- K3FeAs2O6 in Amm2, temperature: 300: ML-r2SCAN average lattice thermal conductivity κL at 300 K without isotope scattering (Boltzmann transport equation, r2SCAN) 1.31 W/m·K
- Sc3Hf3Os4Co2 in P-3m1: ML-r2SCAN ρ(300 K) 5.6 uOhm cm
- Ca3LaScAu2 in R3m: ML-r2SCAN unscreened plasma frequency 1.97 eV
- bcc Mo, dilute limit of Zn doping: ML-r2SCAN solution energy relative to the elemental solute 0.47 eV
- Ca(001) deposited on LaAlO3(10−14): ML-r2SCAN+rVV10 (remark: this method failed a lab check) interface separation energy 1.16 J m-2
- InGa3O6 in P-1, Sn_In defect, in the growth that favours it most: ML-r2SCAN with HSE06 band edges (remark: further charges may be stable) formation energy for EF in the middle of the band gap -1.32 eV
- Nb5Pt4Pd in C2/m: ML-r2SCAN, quasi-harmonic to first order direction-averaged linear expansion coefficient αL(300 K) computed with the r2SCAN functional 7.8 ppm/K
- CaMn3Cl8 in R-3m: ML-r2SCAN+U+rVV10 electron effective mass 2.28 m₀
- P63/mmc MnAs(10-10) on P63mc AlN(11-20): ML-r2SCAN+rVV10 with HSE06 band edges (remark: this method failed a lab check) n-type barrier height 2.74 eV
- Ru(0001) deposited on rutile-type TiO2(110): ML-r2SCAN+rVV10 (remark: this method failed a lab check) interface separation energy 1.53 J m-2
- GaAs/In0.1875Al0.1875Ga0.625As on In0.375Ga0.625As(001): ML-HSE06 with spin–orbit coupling (remark: this method failed a lab check) band offset VBM(first layer) − VBM(second layer) 0.16 eV
- LaNO2 in R-3m, neutral O vacancy, O-rich: ML-r2SCAN E_form 3.77 eV
- Pt2DyIn in P4/mmm: ML-r2SCAN unscreened plasma frequency 6.08 eV
- Sr3Sc9Ge4Se8 in I4/mmm, (112) face: ML-r2SCAN workfunction 3.31 eV
- film of Y3Au on a-SiO2: ML-r2SCAN (remark: a learned potential made the glass; this method failed a lab check) EWF 3.23 eV
- BaFeCoSi2 in I-4m2: ML-r2SCAN unscreened plasma frequency 2.37 eV
- film of largely disordered IrMg on a-SiO2: ML-r2SCAN (remark: a learned potential made the glass; this method failed a lab check) EWF 3.64 eV
- Ga5Ni2 in P42/mnm: ML-r2SCAN+rVV10 modulus of elasticity in shear 53 GPa
- ScAl3(110) deposited on TeO2(101): ML-r2SCAN+rVV10 with HSE06 band edges (remark: this method failed a lab check) n-type barrier height 1.17 eV
- interface of K0.5Ag0.5NbO3 with BiAl0.25Y0.75O3, (001) orientation, at the in-plane lattice constant of KTaO3: an ML model of a dielectric-dependent hybrid with spin–orbit coupling (remark: this method failed a lab check) band offset VBM(first layer) − VBM(second layer) -0.67 eV
- LaCo on amorphous HfO2: ML-r2SCAN (remark: a learned potential made the glass) unrelaxed interfacial separation energy per unit area 2.69 J m-2
- Pd4Al3Sn in Pmm2: ML-r2SCAN unscreened plasma frequency 5.70 eV
- Hg0.125Zn0.875Te/Al0.625Ga0.375Sb on AlSb(001): ML-HSE06 with spin–orbit coupling (remark: this method failed a lab check) band offset CBM(second layer) − CBM(first layer) 0.12 eV
- amorphous Si50Mo21Y16B13 oxide: ML-r2SCAN+rVV10 (remark: a learned potential made the glass) mass per unit volume 3.37 g/cm3